NiRu7B16 (P4mm)
functional: ML-DFT-r2SCAN
absorption of a small sphere in water (700 to 1350 nm): 5.42 μm²/μm³